Rough figures, taken from calculations and perturbed at random

ZrO2 (P21/c), Cu interstitial carrying total charge +1, monoclinic; approximate r2SCAN; kinetic barrier to long-range diffusion (within the (1 0 0) plane) 1.48 eV
Hf0.5Zr0.5O2 in hafnia's polar orthorhombic form, with Hf and Zr in alternate (001) planes, La_i^+3; approximate r2SCAN (remark: r2SCAN's barrier changed by -0.43 eV from the smaller supercell to the larger, so it may not be converged in the cell's size; In r2SCAN a form with the displaced host atom further from the guest, or the host further rearranged, lies up to 0.4 eV below the lowest compact form; The r2SCAN search in 96 sites also met a path whose top is at only about 2.9 eV; The lowest form's or the saddle's largest moves, in the smaller cell and then in HSE06, add up to over 0.8 Å, so HSE06's value is less sure); kinetic barrier to long-range diffusion (along [0 0 1]) 3.55 eV
A-La2O3, Hf substituting for La in the first coordination shell of substitutional F on the O site; approximate HSE06 (remark: a level of Hf_La(0) may be missing); fixed-charge binding energy for F_O(+1) + Hf_La(0) → F_O–Hf_La(+1) 0.3 eV
bixbyite In2O3, W_int in the +6 charge state; approximate r2SCAN (remark: r2SCAN's barrier changed by -1.14 eV from the smaller supercell to the larger, so it may not be converged in the cell's size; In r2SCAN a form with the displaced host atom further from the guest, or the host further rearranged, lies up to 1.2 eV below the lowest compact form); energy barrier for diffusion (excluding formation) (in all three dimensions) 2.11 eV
periclase (MgO), Sc at a site normally held by Mg and a single Mg vacancy side by side; approximate HSE06; CBM-referenced depth of ε(0/-1) 5.5 eV
4H-SiC (P63mc), nearest-neighbor pair of Ti in place of one Si atom and substitutional Cl on the C sublattice; approximate HSE06; binding energy for Cl_C(-1) + Ti_Si(0) → Cl_C–Ti_Si(-1) 1.18 eV
HfO2 (Pca21), As interstitial with charge -1, polar orthorhombic; approximate r2SCAN; long-range migration barrier (along [1 0 0]) 0.68 eV
cubic BN, Y(B) diffusing via V(B) with charge -3; approximate r2SCAN; migration barrier (in all three dimensions) 4.64 eV
wurtzite GaN, substitutional Li on the Ga sublattice paired with a F atom at an interstitial site; approximate HSE06 (remark: Li_Ga–F_i can rearrange into a lower defect); position of the -2/-3 level above the VBM 2.2 eV
HfSiO4 (I41/amd), Si on Hf's site next to Si on Hf's site; approximate HSE06; binding energy (attraction positive) for Si_Hf(+1) + Si_Hf(+1) → Si_Hf–Si_Hf(+2) 1.66 eV
InGaZnO4 (P2/m), V_In-H_i complex, an ordered alloy; approximate HSE06 (remark: v_In–H_i(+2) can rearrange into a lower defect; the host may rearrange around v_In–H_i(+2); the host may rearrange around v_In–H_i(+1)); depth of the +2/+1 level below the CBM 3.05 eV
α-Al2O3, first-neighbour pair formed by Si substituting for Al and substitutional Ca on the Al site; approximate HSE06; +2/+1 charge-state transition energy above the VBM 0.27 eV